compound; space group; theory; incompressibility [GPa]
Sr₃Al₄O₉; R3̄, No. 148; ML-r²SCAN+rVV10; 94